Estimated by a model fitted to DFT

| formula | space group | case | functional | remark | result |
|---|---|---|---|---|---|
| rutile GeO2 | - | C on O's site next to Zr on Ge's site | surrogate HSE06 | shallow levels aren't counted | thermodynamic -1/-2 level above the valence band 3.01 eV |
| monoclinic HfO2 | P21/c | nearest-neighbour pair of one Mn atom in an interstitial position and K occupying one Hf site | ML-HSE06 | shallow levels aren't counted | +2/+1 thermodynamic level (from VBM) 1.34 eV |
| α-quartz SiO2 | - | interstitial hydrogen next to a N_i interstitial | ML-HSE06 | shallow levels aren't counted | 0/-2 thermodynamic level (from VBM) 7.14 eV |
| MgO | Fm-3m | Nb on Mg's site next to interstitial vanadium (V, which isn't a vacancy) | ML-predicted HSE06 | shallow levels aren't counted | (−1/0) CTL above the VBM 6.15 eV |
| 4H-SiC | - | Sb at a site normally held by Si immediately neighbouring the Au-on-Si substitution | surrogate HSE06 | shallow levels aren't counted | transition level above valence band (-1/-2) 2.47 eV |
| β-Ga2O3 | - | Ge atom occupying a Ga site next to a Co_i interstitial | estimated HSE06 | shallow levels aren't counted | transition level above valence band (+3/+2) 2.09 eV |
| diamond | - | Zn_C-N_i pair | surrogate HSE06 | shallow levels aren't counted | (0/-1) level measured from the valence band maximum 2.19 eV |
| wurtzite GaN | - | single Ag atom replacing Ga directly beside the Cd-on-Ga substitution | ML-predicted HSE06 | shallow levels aren't counted | -1/-2 ionization level above the VBM 1.34 eV |
| diamond cubic Si | - | Se on Si's site next to interstitial Be | estimated HSE06 | shallow levels aren't counted | location of ε(+2/+1) above the valence band edge 0.56 eV |
| 2H-MoS2 | P63/mmc | Cl at a S site paired with I at a S site | surrogate HSE06 | shallow levels aren't counted | transition level above valence band (+2/+1) 0.57 eV |
| orthorhombic Si2N2O | - | I replacing an O atom next to substitutional P on the O sublattice | ML-estimated HSE06 | shallow levels aren't counted | thermodynamic 0/-2 level above the valence band 5.18 eV |
| hafnon (HfSiO4) | - | complex of Cu at a Si site and an extra, interstitial Cl atom | estimated HSE06 | shallow levels aren't counted | thermodynamic charge transition level (+1/0) from the valence band 1.1 eV |
| ZB GaAs | - | Nb occupying one Ga site adjacent to substitutional Si on the As site | estimated HSE06 | shallow levels aren't counted | energy of the 0/-1 transition above the valence band top 1.12 eV |
| hexagonal La2O3 | P-3m1 | substitutional In on the La site paired with Ca occupying one La site at nearest-neighbour distance | ML-predicted HSE06 | shallow levels aren't counted | -1/-3 level relative to the VBM 4.76 eV |
| romarchite (SnO) | - | complex of Al on the Sn site and an extra, interstitial K atom | ML-estimated HSE06 | shallow levels aren't counted | +1/0 level relative to the VBM 0.05 eV |
| bixbyite In2O3 | - | W on In's site next to interstitial Cl | ML-predicted HSE06 | shallow levels aren't counted | thermodynamic +4/+3 level above the valence band 2.12 eV |
| zircon, ZrSiO4 | - | 1NN complex of interstitial Ni with Na on the Si sublattice | ML-HSE06 | shallow levels aren't counted | ε(+3/+2) referenced to the valence band edge 0.17 eV |
| bixbyite Y2O3 | - | nearest-neighbour pair of Ge on the Y sublattice and one Li atom in place of a host Y atom | ML-predicted HSE06 | shallow levels aren't counted | location of ε(0/-1) above the valence band edge 1.29 eV |
| w-AlN | - | Nb on Al's site next to S on N's site | ML-estimated HSE06 | shallow levels aren't counted | ε(+1/0) referenced to the valence band edge 4.63 eV |
| HfZrO4 | Pc | Cd on Zr's site next to Ta on Hf's site, an ordered alloy | ML-predicted HSE06 | shallow levels aren't counted | 0/-1 thermodynamic level (from VBM) 1 eV |
| bulk 2H-WSe2 | - | N_Se-P_Se pair | ML-HSE06 | shallow levels aren't counted | 0/-1 ionization level above the VBM 0.47 eV |
| β-Si3N4 | - | Li in place of one Si atom paired with a Cr atom at an interstitial site | surrogate HSE06 | shallow levels aren't counted | thermodynamic -2/-3 level above the valence band 5.62 eV |
| ceria (CeO2) | - | single Cu atom replacing Ce in the first coordination shell of one Li atom in place of a host Ce atom | estimated HSE06 | shallow levels aren't counted | (-3/-4) level measured from the valence band maximum 1.81 eV |
| rutile SnO2 | - | B on Sn's site next to Mo on Sn's site | surrogate HSE06 | shallow levels aren't counted | (+2/+1) level measured from the valence band maximum 0.17 eV |